We used a machine-learned model to estimate what the named method would give for every value below; these are not calculations or measurements. Some random noise has been added.

In the case of the Zn(0001)/C-terminated WC(0001) interface after the addition of 9.8e14 atoms/cm² of F (remark: not checked against measurements), the relaxed separation work from ML-predicted r2SCAN meta-GGA is about 2.76 J/m^2.
The pairing energy (positive if bound) for neutral pair from neutral constituents obtained with ML-predicted HSE06 hybrid DFT for the Be-vacancy pair (BeCd–VCd) in CdTe is 0.05 eV.
Based on ML-predicted r2SCAN+rVV10, the relaxed film-substrate work of separation for an interface holding 9.9e14 B atoms per square centimetre between Nb(110) and MoO$_{2}$(010) (remark: this method has passed no lab check, and failed one on pairs that react) is estimated at about 2.73 J/m^2.
Within ML-predicted r2SCAN+rVV10, the relaxed work of adhesion for NbB(010) coated with Al$_{3}$Sc(111), with C at a dose of 8.0e14 cm^-2 at the boundary (remark: this method has passed no lab check, and failed one on pairs that react) comes to about 3.0 J/m^2.
Evaluating the binding energy (positive if they attract) (between neutral defects) for Bi on N's site next to interstitial Zn in BN (F-43m) with ML-predicted HSE06 hybrid DFT gives about -0.9 eV.
ML-predicted r2SCAN meta-GGA segregation energy (best interface site versus semiconductor bulk, negative values favour pile-up) for one Bi atom in place of a host Ge atom at the interface of Ge(110) with an overlayer of IrGe (remark: an idealized interface): -1.5 eV.
The ML-predicted r2SCAN meta-GGA prediction for the segregation energy per atom (most stable interface position minus a position inside the semiconductor) of Gd on Si(001) with a substitutional Bi atom at the interface (remark: an idealized interface) is about -2.3 eV.
Note on the (B_i–Pt_Zr) defect complex in zircon-type ZrSiO4: association energy for neutral defects (energy cost of separating the pair) with ML-predicted HSE06 hybrid DFT is about 7.5 eV.
With the ML-predicted HSE06 hybrid DFT functional, the E_bind for neutral pair from neutral constituents (energy cost of separating the pair) for a cobalt interstitial complexed with sodium at a substitutional site in silicon works out to 2.38 eV.
Next is the Cd–Al complex (Cd$_{Y}$–Al$_{i}$) in C-type Y$_{2}$O$_{3}$, where ML-predicted HSE06 hybrid DFT puts the E$_{b}$ (neutral defects, energy cost of separating the pair) at about 5.6 eV.
